Machine-learning estimates, not calculations

ML-r²SCAN+rVV10 predicts that Ge2Sb2Te5 (0001) grown on SrO2 (001) has an interfacial work of separation of 0.3 J m⁻².